Machine-learning estimates, not calculations

- monoclinic HfO2 (P21/c), cadmium-titanium pair (Cd_Hf–Ti_Hf): ML-hybrid DFT (HSE06) (remark: shallow levels aren't counted) (3-/2-) triple acceptor level above the valence band 4.31 eV
- 4H-SiC (P63mc), As on C's site next to interstitial Ni: ML-predicted hybrid DFT (HSE06) (remark: shallow levels aren't counted) (0/+) donor level above the valence band 2.47 eV
- hexagonal BN, cadmium-lithium pair (Cd_B–Li_i): ML-predicted hybrid DFT (HSE06) (remark: shallow levels aren't counted) (0/+) donor level above the valence band 0.71 eV
- zircon-type ZrSiO4, carbon-gallium pair (C_Si–Ga_O): surrogate hybrid DFT (HSE06) (remark: shallow levels aren't counted) (2-/-) double acceptor level above the valence band 5.21 eV
- cubic Sc2O3 (Ia-3), Ga on O's site next to interstitial Be: surrogate hybrid DFT (HSE06) (remark: shallow levels aren't counted) (-/0) acceptor level above the valence band 4.68 eV
- ZnO, fluorine-zinc pair (F_O–Zn_i): estimated hybrid DFT (HSE06) (remark: shallow levels aren't counted) (+/3+) transition level above the valence band 2.13 eV
- sapphire (Al2O3), hafnium-nickel pair (Hf_Al–Ni_i): ML-estimated hybrid DFT (HSE06) (remark: shallow levels aren't counted) (2-/-) double acceptor level above the valence band 7.81 eV
- cubic BAs (F-43m), Sn on B's site next to Ti on B's site: estimated hybrid DFT (HSE06) (remark: shallow levels aren't counted) (0/+) donor level above the valence band 1.78 eV
- wurtzite AlN (P63mc), Ta on Al's site next to Te on N's site: ML-hybrid DFT (HSE06) (remark: shallow levels aren't counted) (+/2+) double donor level above the valence band 3.39 eV
- 2H-MoS2 (P63/mmc), selenium-tin pair (Se_S–Sn_Mo): ML-hybrid DFT (HSE06) (remark: shallow levels aren't counted) (2-/-) double acceptor level above the valence band 0.68 eV
- GaAs, fluorine-silicon pair (F_As–Si_Ga): ML-estimated hybrid DFT (HSE06) (remark: shallow levels aren't counted) (+/3+) transition level above the valence band 0.33 eV
- ordered Hf0.5Zr0.5O2 (Pc), carbon-nitrogen pair (C_O–N_i), an ordered alloy: estimated hybrid DFT (HSE06) (remark: shallow levels aren't counted) (3+/5+) transition level above the valence band 2.36 eV
- rutile SnO2 (P42/mnm), cadmium-titanium pair (Cd_Sn–Ti_Sn): estimated hybrid DFT (HSE06) (remark: shallow levels aren't counted) (2-/-) double acceptor level above the valence band 1.48 eV
- CuAu-I ordered In0.5Ga0.5As (P-4m2), phosphorus-nickel pair (P_Ga–Ni_i), an ordered alloy: ML-estimated hybrid DFT (HSE06) (remark: shallow levels aren't counted) (+/2+) double donor level above the valence band 0.34 eV
- InP, gallium-oxygen pair (Ga_P–O_P): ML-hybrid DFT (HSE06) (remark: shallow levels aren't counted) (+/2+) double donor level above the valence band 0.25 eV
- C (Fd-3m), copper-carbon pair (Cu_C–C_i): ML-hybrid DFT (HSE06) (remark: shallow levels aren't counted) (2-/-) double acceptor level above the valence band 4.39 eV
- MgO, niobium-tin pair (Nb_Mg–Sn_Mg): ML-hybrid DFT (HSE06) (remark: shallow levels aren't counted) (2-/-) double acceptor level above the valence band 6.35 eV
- tetragonal GeO2, calcium-sulfur pair (Ca_Ge–S_O): estimated hybrid DFT (HSE06) (remark: shallow levels aren't counted) (0/2+) transition level above the valence band 1.65 eV
- monoclinic ZrO2, barium-tungsten pair (Ba_Zr–W_Zr): surrogate hybrid DFT (HSE06) (remark: shallow levels aren't counted) (-/0) acceptor level above the valence band 3.44 eV
- cubic Y2O3 (Ia-3), nickel-vacancy pair (Ni_Y–Va_Y): surrogate hybrid DFT (HSE06) (remark: shallow levels aren't counted) (5-/4-) transition level above the valence band 5.26 eV
- AlAs, silver-beryllium pair (Ag_Al–Be_Al): ML-estimated hybrid DFT (HSE06) (remark: shallow levels aren't counted) (2-/-) double acceptor level above the valence band 0.84 eV
- GaN, lithium-manganese pair (Li_Ga–Mn_i): surrogate hybrid DFT (HSE06) (remark: shallow levels aren't counted) (0/+) donor level above the valence band 1.58 eV
- cuprite (Cu2O), hafnium-sodium pair (Hf_Cu–Na_Cu): estimated hybrid DFT (HSE06) (remark: shallow levels aren't counted) (-/0) acceptor level above the valence band 2.01 eV
- Si, carbon-cobalt pair (C_i–Co_i): estimated hybrid DFT (HSE06) (remark: shallow levels aren't counted) (-/0) acceptor level above the valence band 0.87 eV
- cubic CaF2, boron-vacancy pair (B_Ca–Va_F): estimated hybrid DFT (HSE06) (remark: shallow levels aren't counted) (2+/3+) triple donor level above the valence band 0.54 eV
- alpha-quartz SiO2 (P3221), Sc on Si's site next to a vacancy of Si: ML-estimated hybrid DFT (HSE06) (remark: shallow levels aren't counted) (2-/-) double acceptor level above the valence band 4.37 eV
- beta-Ga2O3, copper-germanium pair (Cu_Ga–Ge_Ga): ML-predicted hybrid DFT (HSE06) (remark: shallow levels aren't counted) (0/+) donor level above the valence band 1.37 eV
- bixbyite In2O3 (Ia-3), molybdenum-tungsten pair (Mo_In–W_In): ML-predicted hybrid DFT (HSE06) (remark: shallow levels aren't counted) (3+/4+) transition level above the valence band 2 eV
- 2H-WSe2, aluminum-vacancy pair (Al_W–Va_W): ML-hybrid DFT (HSE06) (remark: shallow levels aren't counted) (3-/2-) triple acceptor level above the valence band 0.9 eV
- hexagonal La2O3, bromine-chromium pair (Br_O–Cr_i): estimated hybrid DFT (HSE06) (remark: shallow levels aren't counted) (2-/-) double acceptor level above the valence band 4.9 eV
- zinc blende Si0.5Ge0.5 (F-43m), antimony-sodium pair (Sb_Si–Na_i), an ordered alloy: ML-predicted hybrid DFT (HSE06) (remark: shallow levels aren't counted) (0/2+) transition level above the valence band 0.91 eV
- β-Si3N4, potassium-phosphorus pair (K_Si–P_Si): surrogate hybrid DFT (HSE06) (remark: shallow levels aren't counted) (2-/-) double acceptor level above the valence band 2.23 eV